A fitted model's guesses for known or invented materials (not calculations):

Sc4SiSeS2 (P2/m) was studied in ML-r2SCAN+rVV10, where its max. plasma freq. equals 4.43 eV.

Within ML-r2SCAN meta-GGA, Y2Au3Al4Si2 (Cmmm) is found to have a max. plasma freq. of 5.34 eV.

Within ML-r2SCAN meta-GGA, Ni7Rh4Zr (P-1) is found to have a max. plasma freq. of 3.80 eV.

Within ML-r2SCAN meta-GGA, V4Sc5Si14 (P3m1) is found to have a max. plasma freq. of 2.05 eV.

Within ML-r2SCAN meta-GGA, In3SnY4 (P4/mmm) is found to have a max. plasma freq. of 3.86 eV.

Sr11Al2Bi11Pd3 (P3) was studied in ML-r2SCAN+rVV10, where its max. plasma freq. equals 1.70 eV.

Within ML-r2SCAN meta-GGA, Fe3Zr4Mg (P4/mmm) is found to have a max. plasma freq. of 3.20 eV.

InZn2Hf3 (P4/mmm) was studied in ML-r2SCAN meta-GGA, where its max. plasma freq. equals 4.48 eV.

Within ML-r2SCAN meta-GGA, ZnMn2N (R3m) is found to have a max. plasma freq. of 2.99 eV.

Within ML-r2SCAN meta-GGA, MgTl6Sb6RhC8 (I-42m) is found to have a max. plasma freq. of 2.40 eV.

RhTi2Se4 (P-4m2) was studied in ML-r2SCAN meta-GGA, where its max. plasma freq. equals 2.74 eV.

SnZrBa2Se6 (P-6c2) was studied in ML-r2SCAN meta-GGA, where its max. plasma freq. equals 0.75 eV.

Cu3IrMg4 (P4/mmm) was studied in ML-r2SCAN meta-GGA, where its max. plasma freq. equals 6.62 eV.

Zn11CrZr (C2/m) was studied in ML-r2SCAN meta-GGA, where its max. plasma freq. equals 3.77 eV.

Within ML-r2SCAN+rVV10, Cr2KTe4 (R-3m) is found to have a max. plasma freq. of 3.17 eV.

NiCa2Ge7 (P4mm) was studied in ML-r2SCAN meta-GGA, where its max. plasma freq. equals 5.82 eV.

Within ML-r2SCAN meta-GGA, Fe3CrV3Nb2Sr (P4/mmm) is found to have a max. plasma freq. of 3.48 eV.

Sc12CoCu2Ni6 (I4/mmm) was studied in ML-r2SCAN meta-GGA, where its max. plasma freq. equals 3.50 eV.

BeCr4Te8 (R32) was studied in ML-r2SCAN meta-GGA, where its max. plasma freq. equals 1.84 eV.

Within ML-r2SCAN meta-GGA, IrCo4Al2 (P6mm) is found to have a max. plasma freq. of 4.16 eV.

ScPd4In (Cmmm) was studied in ML-r2SCAN meta-GGA, where its max. plasma freq. equals 5.30 eV.

InTiHf (Cmcm) was studied in ML-r2SCAN meta-GGA, where its max. plasma freq. equals 3.07 eV.

Al5Ni2 (P6_3/mmc) was studied in ML-r2SCAN meta-GGA, where its max. plasma freq. equals 4.12 eV.

Within ML-r2SCAN meta-GGA, MgCoRh2C (P4/mmm) is found to have a max. plasma freq. of 2.88 eV.